Surrogate-model predictions

According to ML-estimated r²SCAN+rVV10, Ba4Sb2O(001) on top of La2Sn2O7(100) has a work of separation of 2.57 J/m². According to ML-estimated r²SCAN+rVV10, WS2(0001) on top of MgCN2(01-12) has a work of separation of 0.33 J/m². According to ML-estimated r²SCAN+rVV10, ZnGeP2(101) on top of CsICl2(01-12) has a work of separation of 0.39 J/m². At the ML-estimated r²SCAN+rVV10 level, Li(110) on top of PtTe(0001) shows a work of separation of 1.54 J/m². At the ML-estimated r²SCAN+rVV10 level, PtTe(0001) on top of Ti6O(10-10) shows a work of separation of 2.74 J/m². At the ML-estimated r²SCAN+rVV10 level, P21/m Nb2Se3(10-1) on P213 CoSi(110) shows a work of separation of 0.69 J/m². According to ML-estimated r²SCAN+rVV10, K2PdCl6(111) on top of NiCl2(0001) has a work of separation of 0.22 J/m². According to ML-estimated r²SCAN+rVV10, Cs(110) on top of Zr(0001) has a work of separation of 0.8 J/m².